Learned estimates of DFT results for possibly hypothetical materials (not calculations).

[an ML model of a dielectric-dependent hybrid + SOC] PbZrO3/Ba0.5Sr0.5HfO3 on SrHf0.75Ti0.25O3(001) (remark: this method failed a lab check): Ev(PbZrO3) - Ev(Ba0.5Sr0.5HfO3) = 1.28 eV
[ML-r2SCAN] BiLaTe4(2 0 1) slab (Pmma, no. 51): work function φ = 4.63 eV
[ML-r2SCAN] DyRh2Cd (Pmma, no. 51): shear modulus = 48.4 GPa
[ML-HSE06] SrGa2S4 (Cccm), (023) surface, from the bulk band edges: ionisation energy = 6.82 eV
[ML-r2SCAN+rVV10] amorphous Se0.89S0.11 (remark: a learned potential made the glass): density (d) = 3.96 g cm⁻³
[ML-r2SCAN] Ga/HfO2 (remark: a learned potential made the glass; this method failed a lab check): effective gate work function φm,eff = 3.90 eV
[ML-r2SCAN] NdCo12B6 (R-3m), Co and B on each other's sites, charge: 0: E_f (close antisite pair) = 1.37 eV
[ML-HSE06 + SOC] InAs0.4375P0.5625/Al0.75Ga0.25P heterostructure, pseudomorphic on AlAs(001) (remark: this method failed a lab check): Ev(InAs0.4375P0.5625) - Ev(Al0.75Ga0.25P) = 0.71 eV